These calculated values have been blurred a little, so none is exact.

If you need the energy relative to the main interface site (in place of Si, in the interior of Si) for B in place of Si at the interface of GaP on Si(001) (1.69×10¹⁴ per cm²), approximate HSE06 gives about 0.30 eV.
Here the free energy of segregation to grain boundaries for Ag alloyed with Cd (T = 550 K) is given by approximate r²SCAN as about -0.2 eV.
The approximate r2SCAN+rVV10 with HSE06 band edges functional places the electron barrier from the lower sheet into the upper for the 2D heterostructure MoxW1−xTe2 (x = 0.75)/indium monoselenide at 0.2 eV.
The approximate HSE06 result for the metastable transition level below conduction band (+1/0) of a defect pair of oxygen-site nitrogen and oxygen-site nitrogen (NO–NO) in cubic Sc2O3 (Ia-3, cubic) is 2.7 eV.
In this work, the transition level below conduction band (+2/-1) for C on N's site next to Ca on Ga's site in wurtzite GaN (P63mc) at the approximate HSE06 level is 1.92 eV.
Q: What is the approximate r²SCAN top of the highest hop in which the guest moves for oxygen-vacancy-assisted migration of oxygen-site nitrogen in ZrO2 (P21/c, monoclinic, monoclinic, charge state -1)? A: 2.43 eV.
Approximate HSE06 | substitutional Se on the Ge site at the GaAs/Ge(110) interface (sheet concentration of 1.46×10¹⁴ atoms/cm²) | segregation energy (from the interior of Ge) | -0.44 eV
According to approximate r²SCAN, the metastable transition level above valence band (+1/0) for Al on La's site next to interstitial H in hexagonal La2O3 (P-3m1) equals 4.24 eV.
